| compound | symmetry | method | electron polaron binding energy [meV] |
|---|---|---|---|
| HfSi₂N₄ | Fddd, #70 | ML-r2SCAN meta-GGA | 134 |